Estimates for ideal, clean interfaces

When a Pm-3m CoGa(110)/Fm-3m ThGe(100) junction is calculated with estimated r²SCAN+rVV10, the work of separation is 2.32 J/m^2. We ran estimated r²SCAN+rVV10 on a P42/mnm SnO2(101)/Fd-3m MgAl2O4(111) junction and found that its work of separation is 2.14 J/m^2. We ran estimated r²SCAN+rVV10 on a P63/mmc Sm(0001)/Pnma Co2Si(001) junction and found that its work of separation is 3.68 J/m^2. When a Fddd BaAu2P4(001)/R-3m YOF(0001) junction is calculated with estimated r²SCAN+rVV10, the work of separation is 0.29 J/m^2. When a P-6m2 WN(10-10)/Pbam Ru5Si3(010) junction is calculated with estimated r²SCAN+rVV10, the work of separation is 1.92 J/m^2. When a P-6m2 MoP(10-11)/I4/mcm Co2B(101) junction is calculated with estimated r²SCAN+rVV10, the work of separation is 3.96 J/m^2. We ran estimated r²SCAN+rVV10 on a Fm-3m ThSe(100)/P63/mmc Cr2AlC(10-10) junction and found that its work of separation is 1.19 J/m^2. We ran estimated r²SCAN+rVV10 on an Im-3m Ra(110)/Fm-3m SrO(100) junction (remark: this method failed a lab check: work of separation) and found that its work of separation is 0.38 J/m^2. We ran estimated r²SCAN+rVV10 on an Im-3m Nb(111)/P4/nmm LaSF(001) junction (remark: this method failed a lab check: work of separation) and found that its work of separation is 1.83 J/m^2. We ran estimated r²SCAN+rVV10 on a Pbcn W2C(010)/Pm-3n Nb3Pt(110) junction and found that its work of separation is 5.42 J/m^2. We ran estimated r²SCAN+rVV10 on a Pnma Cs2S(101)/Fm-3m Li2O(111) junction and found that its work of separation is 0.22 J/m^2. We ran estimated r²SCAN+rVV10 on a P-3m1 TiSe2(0001)/F-43m CuI(110) junction (remark: this method failed a lab check: work of separation) and found that its work of separation is 0.2 J/m^2. We ran estimated r²SCAN+rVV10 on Pm-3n Nb3Au(111) on P-3m1 HfSe2(0001) (remark: this method failed a lab check: work of separation) and found that its work of separation is 1.65 J/m^2. When P63/mmc Ru2B3(10-12) on I41/amd YSi2(001) is calculated with estimated r²SCAN+rVV10, the work of separation is 3.81 J/m^2. When R-3 Pd20Te7(01-12) on Pm-3m ZrIr3(100) is calculated with estimated r²SCAN+rVV10, the work of separation is 3.77 J/m^2. We ran estimated r²SCAN+rVV10 on matlockite-structured LaOCl(001) covered by Pb(001) (remark: this method failed a lab check: a work of adhesion's change between two substrates) and found that its work of separation is 0.28 J/m^2.